Estimates for ideal, clean interfaces

At the estimated r2SCAN+rVV10 level, ScTaO4(110) with a HoTl(110) overlayer (remark: this method failed a lab check: work of separation) shows a work of separation (WoS) of 1.85 J/m2.
According to estimated r2SCAN+rVV10, TiN(001) on Nb2C(01−11) (anti-CdI2 structure) (remark: this method has passed no lab check, and failed one on pairs that react) has an interfacial cleavage energy of 2.9 J/m2.
According to estimated r2SCAN+rVV10, Fm-3m Pd(111) on Pbca HfO2(010) (remark: this method failed a lab check: work of separation) has a work of separation (WoS) of 1.55 J/m2.
According to estimated r2SCAN+rVV10, LaPb3(111) with a NiMnSb(111) overlayer has a work of separation (WoS) of 1.96 J/m2.
According to estimated r2SCAN+rVV10, WSi2(001) with a Mo5Si3(100) overlayer has a work of separation (WoS) of 4.22 J/m2.
According to estimated r2SCAN+rVV10, PdHg(101) with a FeCo(110) overlayer has a work of separation (WoS) of 2.87 J/m2.
According to estimated r2SCAN+rVV10, Nb3Si2(100) with a Tm(10-10) overlayer has a work of separation (WoS) of 3.26 J/m2.
According to estimated r2SCAN+rVV10, hexagonal MoTe2(0001) with a RuAl(110) overlayer (remark: this method failed a lab check: work of separation) has a work of separation (WoS) of 1.45 J/m2.
According to estimated r2SCAN+rVV10, SiC2N4(110) with a Mg2Ge(110) overlayer has a work of separation (WoS) of 0.9 J/m2.
According to estimated r2SCAN+rVV10, P42/nmc ZrO2(101) on Pnnm OsAs2(010) has a work of separation (WoS) of 0.73 J/m2.
At the estimated r2SCAN+rVV10 level, fluorite-type CeO2(111) covered by CuPd(110) (remark: this method failed a lab check: a work of adhesion's change between two substrates) shows an interfacial cleavage energy of 1.41 J/m2.
According to estimated r2SCAN+rVV10, Pb2OClF(010) with a HoAs(100) overlayer (remark: this method failed a lab check: work of separation) has a work of separation (WoS) of 0.55 J/m2.
According to estimated r2SCAN+rVV10, TiO(20-1) with a TiSi2(010) (Fddd) overlayer has a work of separation (WoS) of 2.3 J/m2.
According to estimated r2SCAN+rVV10, PdTe(0001) with a Hf(0001) overlayer has a work of separation (WoS) of 3.36 J/m2.
At the estimated r2SCAN+rVV10 level, LiZnN(110) with a NbTe4(110) overlayer (remark: this method failed a lab check: work of separation) shows a work of separation (WoS) of 0.72 J/m2.
At the estimated r2SCAN+rVV10 level, I41/amd Sn(110) on P21/c As2Se3(010) (remark: this method failed a lab check: work of separation) shows a work of separation (WoS) of 0.41 J/m2.
According to estimated r2SCAN+rVV10, Fd-3m YRh2(100) on R-3m Sb2Te3(0001) (remark: this method failed a lab check: work of separation) has a work of separation (WoS) of 2.27 J/m2.
According to estimated r2SCAN+rVV10, CdP2(010) with a MgPdF6(01-12) overlayer has a work of separation (WoS) of 1.53 J/m2.
According to estimated r2SCAN+rVV10, WSi2(101) with a LaS(100) overlayer has a work of separation (WoS) of 2.05 J/m2.
At the estimated r2SCAN+rVV10 level, F-43m CuI(111)A on Fm-3m Li2Se(111) shows a work of separation (WoS) of 0.55 J/m2.
At the estimated r2SCAN+rVV10 level, I4/mcm Nb5Si3(101) on Immm RbO(011) (remark: this method failed a lab check: work of separation) shows a work of separation (WoS) of 0.77 J/m2.
At the estimated r2SCAN+rVV10 level, ZnIn2Se4(001) with a Co2MnGe(100) overlayer (remark: this method failed a lab check: work of separation) shows a work of separation (WoS) of 2.06 J/m2.
According to estimated r2SCAN+rVV10, Mo5Si3(100) with a NdTe(100) overlayer has a work of separation (WoS) of 2.15 J/m2.
At the estimated r2SCAN+rVV10 level, SrTl(100) with a monoclinic MoO2(010) overlayer shows a work of separation (WoS) of 2.23 J/m2.
At the estimated r2SCAN+rVV10 level, BaTiF6(01-12) with a Ti3Se4(10-10) overlayer (remark: this method failed a lab check: work of separation) shows a work of separation (WoS) of 0.91 J/m2.
According to estimated r2SCAN+rVV10, Fm-3m TbAs(100) on P4/mmm BaNb4O6(001) has a work of separation (WoS) of 1.8 J/m2.
According to estimated r2SCAN+rVV10, RbAlF4(111) with a ZrRu(100) overlayer (remark: this method failed a lab check: work of separation) has a work of separation (WoS) of 1.11 J/m2.
At the estimated r2SCAN+rVV10 level, Fd-3m YIr2(111) on Pa-3 RuTe2(111) (remark: this method failed a lab check: work of separation) shows a work of separation (WoS) of 2.9 J/m2.
According to estimated r2SCAN+rVV10, Sr(0001) with a Pt3Ge(101) overlayer has a work of separation (WoS) of 2.79 J/m2.
According to estimated r2SCAN+rVV10, I4/mmm In(101) on P4/nmm SnO(001) (remark: this method failed a lab check: work of separation) has a work of separation (WoS) of 0.37 J/m2.
According to estimated r2SCAN+rVV10, I4/mcm Ta2B(211) on Fm-3m Pt(100) has a work of separation (WoS) of 6.2 J/m2.
At the estimated r2SCAN+rVV10 level, Ir4Si5(001) with a Be(10-10) overlayer shows a work of separation (WoS) of 3.41 J/m2.